The numbers that follow are not calculations or measurements: all are machine-learned estimates of what the specified method would give. Some random noise has been added.

For the nearest-neighbour pair of a single Co interstitial and the H interstitial in ZrO2, the defect-pair binding energy (all species neutral, positive for attraction) at the ML-estimated HSE06 level of theory is about 0.6 eV.
Question: For Sb occupying one O site as a nearest neighbour of interstitial Al in crystalline InGaZnO4, with Ga and Zn ordered in rows (remark: all defects neutral), what is the defect-defect binding energy in ML-estimated HSE06? Answer: 1.0 eV.
Q: What is the ML-estimated HSE06 binding energy (cost of moving the two defects far apart, all species neutral) for the Ag-on-Mo substitution immediately neighbouring the S monovacancy in monolayer MoS2? A: about 2.6 eV.
The ML-estimated r2SCAN prediction for the segregation energy (energy change on moving the dopant from inside the semiconductor to its most stable interface site) of interstitial Nb at the interface between Cd (hcp) and Si(111) (remark: an idealized interface) is -1.2 eV.
For the pair binding energy (neutral charge states, negative if unbound) of a single B interstitial as a nearest neighbour of N occupying one Sb site in zinc-blende GaSb, ML-estimated HSE06 yields about 3.6 eV.
This section concerns a single Fe atom replacing Y with a single Ge atom replacing Y as its nearest neighbour in bixbyite Y2O3, whose pair binding strength (energy by which the neutral pair lies below its separate neutral constituents) in ML-estimated HSE06 is 1.0 eV.
